Machine-learning estimates for known or invented materials:

[ML-r2SCAN+rVV10] Sn2Ta3PO10F16 (space group P-1, #2): predicted Eg^dir = 3.89 eV
[ML-r²SCAN] YBa2O3Cl (space group P4/nmm, #129): predicted Eg^dir = 4.11 eV
[ML-HSE06+D3] Al2GaCsAs2Te2 (space group I-4m2, #119): predicted Eg^dir = 1.66 eV
[ML-r2SCAN+U] V3O3Cl2F (space group I4/m, #87): predicted Eg^dir = 1.10 eV
[ML-r²SCAN] NbCrSr2N4 (space group P2/m, #10): predicted Eg^dir = 0.44 eV
[ML-r2SCAN+U] Np4NaCl12 (space group P-1, #2): predicted Eg^dir = 0.29 eV
[ML-r2SCAN+U+rVV10] MnPbNaBr5 (space group C2/c, #15): predicted Eg^dir = 3.70 eV
[ML-HSE06] C8H12BrVO3 (space group P1, #1): predicted Eg^dir = 3.53 eV
[ML-HSE06] Pt2SeO5 (space group Pmc2_1, #26): predicted Eg^dir = 1.98 eV
[ML-HSE06] LaKI4 (space group I4/mcm): predicted Eg^dir = 3.62 eV
[ML-HSE06] CaHgF4 (space group I4/mcm): predicted Eg^dir = 4.47 eV
[ML-HSE06] InBiNa2S4 (space group R-3m, #166): predicted Eg^dir = 2.56 eV
[ML-HSE06] Cu5Ge2O18V4 (space group P-1, #2): predicted Eg^dir = 1.65 eV
[ML-HSE06] NpAg2K2Se4 (space group C2/m, #12): predicted Eg^dir = 1.51 eV
[ML-HSE06] Tl9SmTe6 (space group I4/m) (remark: 4f levels left out): predicted Eg^dir = 1.00 eV
[ML-r²SCAN] Hf2LiN3 (space group P-3m1, #164): predicted Eg^dir = 2.44 eV
[ML-HSE06] ZrCrAlO6 (space group P4_2nm, #102): predicted Eg^dir = 1.37 eV
[ML-r2SCAN+rVV10] Tl6PbI8 (space group R-3): predicted Eg^dir = 2.82 eV
[ML-r2SCAN+rVV10] Ag4Ce3Na2Cl18 (space group C2/c, #15): predicted Eg^dir = 0.49 eV
[ML-HSE06] V2CsO5F (space group I-4m2, #119): predicted Eg^dir = 3.95 eV
[ML-r2SCAN+rVV10] TlNaRb2Cl6 (space group Fm-3m, #225): predicted Eg^dir = 2.52 eV
[ML-r2SCAN+rVV10] Bi2Sr5O2 (space group P4/mmm, #123): predicted Eg^dir = 0.87 eV
[ML-r²SCAN] GaSi3S2 (space group R-3m, #166): predicted Eg^dir = 1.19 eV
[ML-HSE06] U2Pb2O7 (space group P1, #1): predicted Eg^dir = 3.04 eV
[ML-HSE06] La2H4Po (space group R-3m, #166): predicted Eg^dir = 2.46 eV
[ML-HSE06] Ga4Cd9Rb2Br24 (space group C2/m, #12): predicted Eg^dir = 2.80 eV
[ML-r2SCAN+rVV10] Ba2LaInTe5 (space group Cmc21): predicted Eg^dir = 1.00 eV
[ML-HSE06] Mo2NiSr10Ba5O24 (space group Cmm2, #35): predicted Eg^dir = 2.05 eV
[ML-HSE06] Sn2BrF3 (space group P213): predicted Eg^dir = 4.33 eV
[ML-r2SCAN+rVV10] Ge3P2Se6 (space group P-3, #147): predicted Eg^dir = 1.01 eV
[ML-HSE06] Ca2BaO3 (space group P2_1/m, #11): predicted Eg^dir = 4.17 eV
[ML-r²SCAN] AlNpCa2K2S6O (space group P-1, #2): predicted Eg^dir = 0.98 eV